A fitted model's guesses for known or invented materials.

When BNiPt4 [Cmmm] is calculated with ML-r²SCAN, the Young's modulus is 170 GPa.